Machine-learning estimates, not calculations

According to estimated HSE06, the Fe interstitial immediately neighbouring one Zr atom in place of a host Al atom in alpha-Al2O3 (space group R-3c) has an association energy for Zr_Al(+1) + Fe_i(+2) → Zr_Al–Fe_i(+3) of -0.64 eV. According to ML-predicted HSE06, a complex of S occupying one O site and a single F atom replacing O at nearest-neighbour separation in rutile TiO2 (space group P42/mnm) has a binding energy evaluated at mid-gap of 0.11 eV. According to surrogate HSE06, Al on Hf's site next to interstitial Ni in monoclinic HfO2 has a binding energy evaluated at mid-gap of 1.17 eV. At the ML-estimated HSE06 level, Re on Hf's site next to Ta on Hf's site in HfZrO4 (space group Pc) (an ordered alloy) shows a complex binding energy for total charge +1 of 0.14 eV.